Estimates for ideal, clean interfaces

When Pm-3m AuZn(110) on P63/mmc Hf2S(10-12) is calculated with estimated r2SCAN+rVV10, the work of separation (WoS) is 3.02 J/m2.

We ran estimated r2SCAN+rVV10 on La(0001) (P63/mmc) on top of HfB2(0001) (P6/mmm) and found that its work of separation (WoS) is 4.21 J/m2.

When Pbam Ru5Si3(110) on R3m BaTiO3(11-20) is calculated with estimated r2SCAN+rVV10 (remark: this method failed a lab check: work of separation), the work of separation (WoS) is 1.63 J/m2.

We ran estimated r2SCAN+rVV10 on Mo5Si3(110) (I4/mcm) on top of LaMg(110) (Pm-3m) and found that its work of separation (WoS) is 2.65 J/m2.

We ran estimated r2SCAN+rVV10 on TaB2(0001) (P6/mmm) on top of Ta4AlC3(0001) (P63/mmc) and found that its work of separation (WoS) is 6.51 J/m2.

We ran estimated r2SCAN+rVV10 on Fd-3m NdMg2(111) on P63/mmc Ti2InN(0001) and found that its work of separation (WoS) is 2.91 J/m2.

When Fm-3m Pb(100) on F-43m BeTe(100) is calculated with estimated r2SCAN+rVV10 (remark: this method failed a lab check: work of separation), the work of separation (WoS) is 0.57 J/m2.

We ran estimated r2SCAN+rVV10 on HfW2(110) (Fd-3m) on top of ErMg(110) (Pm-3m) and found that its work of separation (WoS) is 3.74 J/m2.

When Li(110) (Im-3m) on top of BaMoO3(111) (Pm-3m) is calculated with estimated r2SCAN+rVV10, the work of separation (WoS) is 1.54 J/m2.

We ran estimated r2SCAN+rVV10 on NbSi2(10-10) (P6222) on top of Sn(100) (I41/amd) and found that its work of separation (WoS) is 2.06 J/m2.

We ran estimated r2SCAN+rVV10 on Ce(111) on PtSi(011) (MnP structure) (remark: this method has passed no lab check, and failed one on pairs that react) and found that its interfacial cleavage energy is 3.34 J/m2.

We ran estimated r2SCAN+rVV10 on TaAs(103) (I41md) on top of WC(10-10) (P-6m2) and found that its work of separation (WoS) is 2.22 J/m2.

When ThP(100) (Fm-3m) on top of Au(110) (Fm-3m) is calculated with estimated r2SCAN+rVV10, the work of separation (WoS) is 2.38 J/m2.

We ran estimated r2SCAN+rVV10 on Y4C5(010) (Pbam) on top of HfSiO4(101) (I41/amd) (remark: this method failed a lab check: work of separation) and found that its work of separation (WoS) is 2.02 J/m2.

When TaNi2(110) (I4/mmm) on top of Li3P(10-10) (P63/mmc) is calculated with estimated r2SCAN+rVV10 (remark: this method failed a lab check: work of separation), the work of separation (WoS) is 2.09 J/m2.

When AlN(11-20) (P63mc) on top of ZnSnF6(01-12) (R-3) is calculated with estimated r2SCAN+rVV10, the work of separation (WoS) is 2.38 J/m2.

We ran estimated r2SCAN+rVV10 on CuInTe2(110) (I-42d) on top of CsBr(110) (Pm-3m) and found that its work of separation (WoS) is 0.26 J/m2.

When MoN(10-10) (P63mc) on top of Nb(110) (Im-3m) is calculated with estimated r2SCAN+rVV10, the work of separation (WoS) is 4.99 J/m2.

We ran estimated r2SCAN+rVV10 on Pnma NiSi(001) on Pbcm CaNb2O4(011) (remark: this method failed a lab check: work of separation) and found that its work of separation (WoS) is 2.51 J/m2.

We ran estimated r2SCAN+rVV10 on Mo2B(101) (I4/mcm) on top of ZnSnF6(01-12) (R-3) (remark: this method failed a lab check: work of separation) and found that its work of separation (WoS) is 1.67 J/m2.

When TiSe(10-10) (P63/mmc) on top of NaCl(100) (Fm-3m) is calculated with estimated r2SCAN+rVV10 (remark: this method failed a lab check: work of separation), the work of separation (WoS) is 0.21 J/m2.

When P63/mmc AlTi4N3(0001) on R-3m RbLuS2(0001) is calculated with estimated r2SCAN+rVV10 (remark: this method failed a lab check: work of separation), the work of separation (WoS) is 0.38 J/m2.

When P-3m1 CaMg2N2(0001) on Fm-3m Tl2PtCl6(111) is calculated with estimated r2SCAN+rVV10, the work of separation (WoS) is 0.88 J/m2.

When SiO2(10-10) (P3221) on top of MgPdF6(01-12) (R-3) is calculated with estimated r2SCAN+rVV10, the work of separation (WoS) is 2.24 J/m2.